# Estimates from a network trained on simulations for possibly hypothetical materials (not simulated directly)

Q: What does ML-r2SCAN+U give for W and Ba on each other's sites in tribarium tungstate (Ba3WO6) (I4/m) (charge: 0)?
A: The antisite pair formation energy (nearby sites) is 5.0 eV.

Q: What does ML-r²SCAN give for Ca and Ge on each other's sites in Ca2 Ge1 S4 (Pbca) (charge: 0)?
A: The antisite pair formation energy (nearby sites) is 3.4 eV.

Q: What does ML-r²SCAN give for Mg and K on each other's sites in K2 Mg1 O8 Si3 (P1) (charge: 0)?
A: The antisite pair formation energy (nearby sites) is 2.2 eV.

Task: estimate the ML-r²SCAN result for Pd and Au on each other's sites in Al2 Au5 Er1 In1 Pd3 (P-62m) (charge: 0).
Answer: antisite pair formation energy (nearby sites) 0.1 eV